Machine-learning estimates, not calculations

Compound  Method  Work per unit area to separate the interface into two free surfaces [J/m2]
cubic TlBr(110)/orthorhombic YScO3(100) interface  ML-estimated r2SCAN+rVV10  0.94